Be4B6O12S (P-1); ML-HSE06; predicted band gap: 7.9 eV
Ca3B2Si3O12 (Ia-3d); ML-HSE06; predicted band gap: 7.1 eV
Nd3AgSiSe7 (P63); ML-HSE06 (remark: 4f levels left out); predicted band gap: 2.3 eV
Rb4Bi2O5 (Cm); ML-HSE06; predicted band gap: 3.9 eV
Gd2FeAlO6 (R3); ML-HSE06; predicted band gap: 3.9 eV
CsTl2Mn3Cl9 (R-3m); ML-HSE06; predicted band gap: 4.9 eV
V15W19 (P-3); ML-HSE06; predicted band gap: 0.0 eV
FeHF2 (Fm-3m); ML-DD-RSH-CAM with spin-orbit coupling; predicted band gap: 5.5 eV
VSe3 (Pmmn); ML-HSE06; predicted band gap: 0.0 eV
RbCdCl3 (P1); ML-HSE06; predicted band gap: 4.7 eV
CsKMoSe4 (P21/m); ML-HSE06; predicted band gap: 1.8 eV
TaGe2Te3MoICl8 (Cm); ML-HSE06; predicted band gap: 1.3 eV
P32H36SnN4 (P-1); ML-HSE06; predicted band gap: 2.9 eV
BaSiRuO5 (C2/c); ML-HSE06; predicted band gap: 1.7 eV
Mn2VS4 (Cmmm); ML-HSE06; predicted band gap: 0.1 eV
Ta6Nb4Tl4O27 (Ccce); ML-HSE06; predicted band gap: 3.2 eV
Ni3ScS4 (P-43m); ML-HSE06; predicted band gap: 0.1 eV
Cd8Ga12O25(O2) (Cmm2); ML-HSE06; predicted band gap: 2.7 eV
Mg15Mn5Te12S8 (R3); ML-HSE06; predicted band gap: 3.0 eV
SnPtO2F4 (Pca21); ML-HSE06; predicted band gap: 2.9 eV
ZnNiGe2O6 (C2/c); ML-HSE06; predicted band gap: 3.6 eV
CsNbWIn4 (Pbcm); ML-HSE06; predicted band gap: 0.0 eV
Rb3Zr2P5S18 (Cc); ML-HSE06; predicted band gap: 3.0 eV
LaHfTa3O11 (P42/mnm); ML-HSE06; predicted band gap: 4.5 eV